Estimates for ideal, clean interfaces

Formula, Theory, Remark, Work of separation [J m⁻²]
lanthanum tristannide (110)/beryllium sulfide (110) interface, surrogate r2SCAN+rVV10, this method failed a lab check: work of separation, 0.8
tantalum diboride (10-12)/zirconium monosulfide (001) interface, surrogate r2SCAN+rVV10, -, 2.04